formula  symmetry  system  theory  remark  result
BiCo2O10P2Sc  No. 11  -  ML-r²SCAN+U  -  phonon free energy at 100 K 79.5 meV per atom
As2Mo3NbSn2  No. 166  -  ML-DFT-r2SCAN  probably metallic, and in good metals electrons carry most of the heat  glass limit of κ_lat 0.84 W m⁻¹ K⁻¹
MgMn2O10P2  No. 70  -  ML-r²SCAN+U  -  mean atomic volume 10.4 Å^3/atom
Cs2Te3  No. 62  Sb at the Te position (Sb_Te), in the growth limit that most favours this defect  ML-r²SCAN+rVV10 with HSE06 band edges  further charges may be stable  formation energy in the -1 charge state with the Fermi level at the valence band maximum 1.56 eV
Ag2Hf12Ni3Rh  No. 31  -  ML-DFT-r2SCAN  -  wavelength of the reflectance dip 477 nm
CaGa4Ir4La  No. 123  -  ML-DFT-r2SCAN  -  imaginary part of the relative permittivity at 633 nm 18.7
GaGdO3  No. 11  -  ML-DFT-r2SCAN  -  maximum IR mode intensity 721 km/mol
AcClGeO4  No. 2  -  ML-DFT-r2SCAN  -  mean atomic volume 17.3 Å^3/atom
C18H14BrNO3  No. 4  -  ML-r²SCAN+rVV10  -  energy separation to the next conduction band 0.00 eV
Ca2Fe2HN3  No. 15  -  ML-DFT-HSE06  -  predicted Eg (direct) 2.05 eV
Y5PtSe4  I4/mmm  -  ML-DFT-r2SCAN  -  interband ε2 at 5 eV 7.37
Be2GeO4  Fd-3m  -  ML-r²SCAN+U  -  phonon free energy at 600 K 34 meV per atom
Pb(001) on Ti-ended Ti2SC(0001) (211 MAX structure)  -  -  ML-r²SCAN+rVV10  -  interface spacing 2.41 Å
C3H13I2N3OPt  No. 2  -  ML-r²SCAN+rVV10 shifted to the HSE06 gap  -  birefringence at 589 nm 0.29
WSeS  R3m  -  ML-r²SCAN+rVV10 and r²SCAN  -  largest shear component of the piezoelectric strain tensor 3.8 pC/N
Ca4La3LiO9  No. 40  -  ML-DFT-r2SCAN  -  max. e31,f (clamped film) 0.61 C m⁻²